Properties predicted by machine learning for real and hypothetical materials.

Q: What does ML-r²SCAN give for the Zr$_3$O(11-23) surface [R-3c]?
A: The r2SCAN-calculated hydrogen adsorption energy ΔE_H is -1.40 eV.

Task: estimate the ML-RPBE result for the (01-15) surface of Mn3InSnS2 [R-3m].
Answer: ΔE_CO* (RPBE) -0.85 eV

Task: estimate the ML-RPBE result for the (210) surface of ScHfSi [Fm-3m].
Answer: carbon adsorption energy calculated with the RPBE functional 1.02 eV

Q: What does ML-RPBE give for the FeSiMo$_5$(1 0 1) surface [P2$_1$/c]?
A: The nitrogen adsorption energy calculated with the RPBE functional is -1.50 eV.

Q: What does ML-r²SCAN give for the Ti$_5$CrFeTe$_{13}$(1 2 0) surface [Pmm2]?
A: The r2SCAN-calculated hydrogen adsorption energy ΔE_H is 0.02 eV.

Q: What does ML-RPBE give for the La$_3$SeO$_6$Cl$_3$(10-10) surface [P6$_3$/m]?
A: The hydrogen adsorption energy calculated with the RPBE functional is 0.54 eV.

Q: What does ML-r²SCAN give for the NpNi$_2$Co$_2$(1 0 3) surface [I4/mmm]?
A: The r²SCAN adsorption energy of CO is -2.04 eV.

Task: estimate the ML model of the study of adsorption in HSE06+D4 (starting from r2SCAN's structures) result for the FrLiMnS$_2$(1 1 8) surface [I-4m2].
Answer: HSE06+D4 adsorption energy of hydrogen 1.09 eV